Surrogate-model predictions

Formula, Symmetry, Case, Method, Remark, Result
zinc-blende SiGe, #216, "germanium on the silicon site complexed with a phosphorus-on-germanium substitution, ordered arrangement of the alloy atoms", ML-estimated HSE06, shallow levels aren't counted, (0/+) donor level below the conduction band 0.16 eV
diamond cubic Si, Fd-3m, Al on Si's site next to interstitial Mn, surrogate HSE06, shallow levels aren't counted, (0/+) donor level above the valence band 0.88 eV
hexagonal germanium dioxide, -, gallium-on-germanium substitution complexed with a gallium-on-germanium substitution, ML-estimated HSE06, -, "binding energy Eb ((Ga_Ge-Ga_Ge)′′ formed from Ga_Ge′ + Ga_Ge′, positive if bound) -0.87 eV"
β-silicon nitride, -, titanium-on-silicon substitution complexed with lithium in an interstitial position, ML-predicted HSE06, -, "binding energy Eb ((Ti_Si-Li_i)^{×} formed from Ti_Si′ + Li_i^{•}, positive if bound) 1 eV"
cubic diamond (carbon), -, zinc on a lattice site complexed with oxygen in an interstitial position, ML-HSE06, -, "binding energy Eb ((Zn_C-O_i)^{•} formed from Zn_C^{•} + O_i^{×}, positive if bound) 3.12 eV"
HZO, #7, "silver-on-zirconium substitution complexed with a rhenium-on-hafnium substitution, ordered arrangement of the alloy atoms", estimated HSE06, shallow levels aren't counted, (6-/5-) transition level above the valence band 5.45 eV
monoclinic ZrO2, P21/c, P on Zr's site next to a vacancy of O, ML-HSE06, shallow levels aren't counted, (0/+) donor level above the valence band 4.05 eV
calcium fluoride, #225, gallium-on-calcium substitution complexed with a niobium-on-calcium substitution, ML-estimated HSE06, shallow levels aren't counted, (3+/4+) transition level above the valence band 2.85 eV
theta-alumina, -, chlorine-on-oxygen substitution complexed with a molybdenum-on-aluminum substitution, estimated HSE06, -, "binding energy Eb ((Cl_O-Mo_Al)^{••••} formed from Cl_O^{•} + Mo_Al^{•••}, positive if bound) -1.31 eV"
hafnium oxide, #29, beryllium-on-hafnium substitution complexed with manganese in an interstitial position, surrogate HSE06, shallow levels aren't counted, (5-/4-) transition level below the conduction band 0.01 eV
diamond-cubic Ge, Fd-3m, C on Ge's site next to interstitial C, surrogate HSE06, -, "binding energy Eb ((C_Ge-C_i)′ formed from C_Ge^{×} + C_i′, positive if bound) 1.43 eV"
BN, F-43m, "Br migration by the interstitial mechanism, zinc-blende, charge -1", surrogate HSE06, -, migration barrier 2.73 eV
wurtzite GaN, P63mc, interstitial Cl next to interstitial Ga, ML-HSE06, shallow levels aren't counted, (+/2+) double donor level below the conduction band 0.8 eV
rutile TiO2, P42/mnm, In on Ti's site next to Sb on Ti's site, estimated HSE06, -, "binding energy Eb (neutral defects, positive if bound) 2.8 eV"
α-quartz silica, -, sulfur-on-oxygen substitution complexed with a zinc-on-silicon substitution, ML-estimated HSE06, -, "binding energy Eb ((S_O-Zn_Si)′′ formed from S_O^{×} + Zn_Si′′, positive if bound) 0.81 eV"
IGZO, #10, "bromine-on-oxygen substitution complexed with an yttrium-on-zinc substitution, ordered arrangement of the alloy atoms", ML-estimated HSE06, -, "binding energy Eb ((Br_O-Y_Zn)^{••} formed from Br_O^{•} + Y_Zn^{•}, positive if bound) -0.31 eV"
bixbyite In2O3, Ia-3, Li on In's site next to Li on In's site, surrogate HSE06, shallow levels aren't counted, (+/2+) double donor level above the valence band 0.05 eV
zinc telluride, #216, "migration of the rhenium interstitial, zinc-blende, net charge 0", ML-predicted r²SCAN, -, migration barrier 0.97 eV
rhombohedral lanthanum aluminate, #167, scandium-on-lanthanum substitution complexed with a lanthanum vacancy, ML-HSE06, shallow levels aren't counted, (-/0) acceptor level above the valence band 0.5 eV
wurtzite BeO, P63mc, B on Be's site next to interstitial Cl, estimated HSE06, -, "binding energy Eb (neutral defects, positive if bound) 4.31 eV"
tin monoxide, #129, "migration of the tungsten interstitial, tetragonal, net charge +6", ML-predicted HSE06, -, migration barrier 1.64 eV
beta-gallium oxide, -, chlorine-on-oxygen substitution complexed with a lithium-on-gallium substitution, ML-HSE06, -, "binding energy Eb ((Cl_O-Li_Ga)^{•} formed from Cl_O^{•} + Li_Ga^{×}, positive if bound) 1.2 eV"
rutile tin dioxide, -, niobium-on-tin substitution complexed with the oxygen self-interstitial, ML-estimated HSE06, -, "binding energy Eb ((Nb_Sn-O_i)^{••} formed from Nb_Sn^{•} + O_i^{•}, positive if bound) 0.03 eV"
zinc-blende GaAs, F-43m, Al on Ga's site next to interstitial Ni, ML-HSE06, shallow levels aren't counted, (0/+) donor level above the valence band 0.19 eV